Wherever a method is named below, the value is a machine-learned estimate of what it would give, not a calculation or measurement. Some random noise has been added.

The surrogate HSE06 functional places the interstitial trapping energy (energy before capture minus energy after, neutral charge states throughout) for an extra Cu atom between lattice sites held at a vacant site bordered by one Zn in substitutional positions in silicon at about 3.45 eV.
Surrogate HSE06 puts the defect-pair binding energy for Sr on the Ge sublattice with an extra H atom between lattice sites as its nearest neighbour in Ge (remark: all defects neutral) at 1.8 eV.
For the pair binding strength (energy by which the neutral pair lies below its separate neutral constituents) of substitutional In on the Si site paired with Se on a host lattice site at nearest-neighbour distance in Si (Fd-3m), surrogate HSE06 yields about 2.0 eV.
Surrogate HSE06 predicts the neutral binding energy (referenced to the two isolated neutral defects, positive if pairing is favoured) for the 1NN complex of Al on the Si sublattice with Y occupying one Si site in Si to be about 1.3 eV.
System: Cl occupying one Si site with the Hf_Si substitutional defect as its nearest neighbour in Si (Fd-3m); functional: surrogate HSE06; binding energy (separated minus paired, all defects neutral): about 2.3 eV.
Next is a defect pair in Si (Fd-3m) with a single F atom replacing Si next to a substitutional Mn atom, where surrogate HSE06 puts the pair binding energy (energy of the isolated neutral defects minus that of the neutral pair) at about 2.0 eV.
Q: What is the surrogate HSE06 interstitial trapping energy (energy before capture minus energy after, neutral charge states throughout) for one Cl atom in an interstitial position trapped by a cluster of three Sb substituted next to a vacancy in silicon? A: about 2.52 eV.
Checked the surrogate HSE06 neutral-interstitial binding energy for Nb at an interstitial site trapped by a monovacancy with two S substituted in its first shell in silicon and got about 2.23 eV.
Note that the surrogate HSE06 total binding energy (fully separated minus clustered, neutral charge states throughout) for a monovacancy with three Se and one Bi substituted in its first shell in Si is 10.0 eV.
System: Si (Fd-3m) containing the Cr interstitial and Ag on a host lattice site as nearest neighbours; functional: surrogate HSE06; pairing energy (isolated neutral defects minus neutral pair, positive if bound): 2.1 eV.
For a system consisting of a single Mo interstitial trapped by a dopant-vacancy complex of composition Be2V in germanium, the surrogate HSE06 interstitial detachment energy (cost of moving the added interstitial far from the cluster, all species neutral) is 2.76 eV.
Using surrogate HSE06, we find that the pair binding strength (energy by which the neutral pair lies below its separate neutral constituents) for a defect pair in Ge with one Cu atom in place of a host Ge atom next to the Zn_i defect is about 1.8 eV.
With exchange and correlation described by surrogate HSE06, the binding energy (separated minus paired, all defects neutral) for Ca substituting for Ge as a nearest neighbour of Pd at a site normally held by Si in SiGe (F-43m) is about 2.3 eV.
Within surrogate HSE06, the capture energy (drop in energy on adding one neutral interstitial to the neutral cluster) for one Pd atom in an interstitial position attached to a cluster of four Ge substituted next to a vacancy in Si comes to about 3.41 eV.
Checked the surrogate HSE06 trap binding energy (last interstitial only, all species neutral, positive if trapped) for germanium containing interstitial W attached to a monovacancy with three In substituted in its first shell and got 2.3 eV.
